Learned estimates of DFT results for materials that may not exist (not calculations):

- amorphous LaZnSb (atomic ratio La:Zn:Sb = 54:9:37): ML-r2SCAN+rVV10 (remark: a learned potential made the glass) mass density 6.35 g/cc
- amorphous Ta14.4Ti10.4Si4.6Nb1.2O69.3: ML-r2SCAN+rVV10 (remark: a learned potential made the glass) mass density 5.60 g/cc
- amorphous La18.5Hf16.7Ta1.1O63.8: ML-r2SCAN+rVV10 (remark: a learned potential made the glass) mass density 7.65 g/cc
- amorphous W66B20Si14 oxide: ML-r2SCAN+rVV10 (remark: a learned potential made the glass) mass density 4.57 g/cc
- amorphous Si90Ti5Zr5 oxide: ML-r2SCAN+rVV10 (remark: a learned potential made the glass) mass density 2.37 g/cc
- amorphous Zn16.6In15.2Pb14.3O53.8: ML-r2SCAN+rVV10 (remark: a learned potential made the glass) mass density 7.09 g/cc
- amorphous Pb20.8Ga18.2Te4.3O56.7: ML-r2SCAN+rVV10 (remark: a learned potential made the glass) mass density 6.89 g/cc
- amorphous Si38.2Ca2O22.7N37.1: ML-r2SCAN+rVV10 (remark: a learned potential made the glass) mass density 2.83 g/cc
- amorphous Pt78P22 oxynitride with 50% N: ML-r2SCAN+rVV10 (remark: a learned potential made the glass) mass density 8.24 g/cc
- amorphous Ti24.3La5.6Bi5.3O64.9: ML-r2SCAN+rVV10 (remark: a learned potential made the glass) mass density 5.32 g/cc
- amorphous HfGeTeS (atomic ratio Hf:Ge:Te:S = 20:19:56:5): ML-r2SCAN+rVV10 (remark: a learned potential made the glass) mass density 6.54 g/cc
- amorphous Ti69Co17Ge14 oxide: ML-r2SCAN+rVV10 (remark: a learned potential made the glass) mass density 4.16 g/cc
- amorphous Nb30.1O59.4N10.5: ML-r2SCAN+rVV10 (remark: a learned potential made the glass) mass density 4.53 g/cc
- amorphous In39Zn27Hf27Sn7 oxide: ML-r2SCAN+rVV10 (remark: a learned potential made the glass) mass density 7.38 g/cc
- amorphous Ta72Si16Nb12 oxide: ML-r2SCAN+rVV10 (remark: a learned potential made the glass) mass density 6.24 g/cc
- amorphous AgAs (atomic ratio Ag:As = 65:35): ML-r2SCAN+rVV10 (remark: a learned potential made the glass) mass density 8.23 g/cc
- amorphous Zn21.7W7.8Ge7Ca2.3O61.2: ML-r2SCAN+rVV10 (remark: a learned potential made the glass) mass density 5.59 g/cc
- amorphous Sn18.2Al14.7Hf2.9O64.2: ML-r2SCAN+rVV10 (remark: a learned potential made the glass) mass density 5.78 g/cc
- Al0.72Ca0.18Si0.1O1.46 glass: ML-r2SCAN+rVV10 (remark: a learned potential made the glass) mass density 2.96 g/cc
- amorphous Fe63Cr20P17: ML-r²SCAN (remark: a learned potential made the glass) mass density 6.94 g/cc
- amorphous Ge29Te44Se27: ML-r2SCAN+rVV10 (remark: a learned potential made the glass) mass density 4.96 g/cc
- Al0.69Hf0.24B0.04Sr0.03O1.6 glass: ML-r2SCAN+rVV10 (remark: a learned potential made the glass) mass density 5.05 g/cc
- amorphous CoHfP (atomic ratio Co:Hf:P = 71:12:17): ML-r²SCAN (remark: a learned potential made the glass) mass density 9.53 g/cc
- amorphous GaBiSbSe (atomic ratio Ga:Bi:Sb:Se = 12:3:4:81): ML-r2SCAN+rVV10 (remark: a learned potential made the glass) mass density 4.60 g/cc